Surrogate-model predictions

A15 Nb3Au(110) on a hexagonal MoC(10-10) substrate; ML-estimated r2SCAN+rVV10; work of separation 5.74 J/m²
C2/m Nb6C5(021) on Pm-3m ScPt(110); ML-estimated r2SCAN+rVV10; work of separation 3.1 J/m²
TiSi2(010) [Cmcm] on an orthorhombic Pt2Ge3(201) substrate; ML-estimated r2SCAN+rVV10; work of separation 2.83 J/m²
I4/mmm Na2HgO2(001) on I-42d AgGaS2(110); ML-estimated r2SCAN+rVV10; work of separation 0.31 J/m²
Ce(111)/HfO2(110) (polar orthorhombic hafnia structure); ML-estimated r2SCAN+rVV10 (remark: this method failed a lab check: a work of adhesion's change between two substrates); work of separation 2.03 J/m²
rhombohedral BaSnF6(01-12) on a columbite MgNb2O6(010) substrate; ML-estimated r2SCAN+rVV10; work of separation 0.73 J/m²
tetragonal Ta2Si(101) on a hexagonal Hf5Ge3(10-11) substrate; ML-estimated r2SCAN+rVV10; work of separation 4.23 J/m²
monoclinic TaTe2(20-1) on a cubic TaC(100) substrate; ML-estimated r2SCAN+rVV10; work of separation 0.98 J/m²
orthorhombic TlI(001) on a cubic Li2Te(111) substrate; ML-estimated r2SCAN+rVV10; work of separation 0.32 J/m²
β-Ta2N(10-10) on a bcc Li(110) substrate; ML-estimated r2SCAN+rVV10; work of separation 2.46 J/m²
Cmcm CaTi2O4(001) on Pnnm CuSe2(010); ML-estimated r2SCAN+rVV10; work of separation 1.52 J/m²
TaN(10-11) [P-6m2] on a cubic Li3Sb(110) substrate; ML-estimated r2SCAN+rVV10 (remark: this method failed a lab check: work of separation); work of separation 1.96 J/m²
monoclinic Pd7Se2(10-1) on a cubic YIr2(100) substrate; ML-estimated r2SCAN+rVV10; work of separation 3.5 J/m²
I41md NbAs(001) on P63mc InN(10-10); ML-estimated r2SCAN+rVV10 (remark: this method failed a lab check: work of separation); work of separation 3.4 J/m²
Fm-3m Au(110) on Pm-3m FeNi3(110); ML-estimated r2SCAN+rVV10; work of separation 3.22 J/m²
orthorhombic AuSn4(010) on an anti-Ruddlesden-Popper Ca4P2O(001) substrate; ML-estimated r2SCAN+rVV10 (remark: this method failed a lab check: work of separation); work of separation 1.18 J/m²